Estimates, from a fitted model

For each compound: ML-estimated volume per atom [Å³]; ML-estimated Debye θ [kelvin]; ML-estimated formation enthalpy [eV/at.]; ML-estimated heat conductivity [W/mK]; ML-estimated melting temperature T_m [K]
La6Mn23Sb = 18.25 280 -0.15 2.7 1382
SrHBCl4 = 22.1 220 -1.72 1.1 582
YbBrF = 20.5 210 -3.20 1.5 1264
W2Cu2Sn = 15.18 300 0.11 17 1531
Ca13P22Au50 = 18.81 160 -0.40 19 1095
DyIn2Ru1.96Co0.04 = 19.54 240 -0.32 16 1541
C4H19Cs19Hg7Ge4Se19 = 27.2 120 -0.58 0.46 642
Ce9Ta5O5 = 21.2 200 -1.53 6.0 1787
BaMnGeS4 [Fdd2] = 25.4 250 -1.27 1.4 1301
HoP2H2CO6 = 12.28 360 -2.20 2.5 973
Sr5Mn5N13 = 14.04 390 -0.59 4.3 1323
Fe4Se3Pt4 = 15.86 210 -0.30 4.4 1246
AlZn8AgHg2S12 = 20.6 270 -0.84 1.3 1390
TiMnSi2 = 13.18 630 -0.59 6.0 1739
H6C5SClNO4 = 11.28 250 -0.41 1.7 406
NiTa3S6 = 17.23 300 -1.13 3.5 1658